crystal, theory, remark, result
amorphous Si92Mg8 oxide, ML-r²SCAN, a learned potential made the glass, predicted E_gap (incl. tail states) 4.86 eV
"melt-quenched amorphous Si-Sr-Y-O-N (cation ratio Si:Sr:Y = 48:38:14, N/(N+O) = 0.36)", ML-HSE, a learned potential made the glass, predicted E_gap (incl. tail states) 3.78 eV
amorphous Ta49Si35Ti16 oxynitride with 30% N, ML-HSE, a learned potential made the glass, predicted E_gap (incl. tail states) 3.16 eV
amorphous Si71Y23Ce6 oxynitride with 23% N, ML-HSE, a learned potential made the glass, predicted E_gap (incl. tail states) 4.30 eV
amorphous Si43Ta37Y16Ti4 oxynitride with 36% N, ML-r²SCAN, a learned potential made the glass, predicted E_gap (incl. tail states) 2.55 eV
melt-quenched amorphous La0.75Si0.25Ox, ML-HSE, a learned potential made the glass, predicted E_gap (incl. tail states) 5.20 eV
amorphous As76Mg24 oxide, ML-r²SCAN, a learned potential made the glass, predicted E_gap (incl. tail states) 3.24 eV
"melt-quenched amorphous Ge–As–Se–S (17 at.% Ge, 48 at.% As, 29 at.% Se and 6 at.% S)", ML-HSE, a learned potential made the glass, predicted E_gap (excl. tail states) 1.88 eV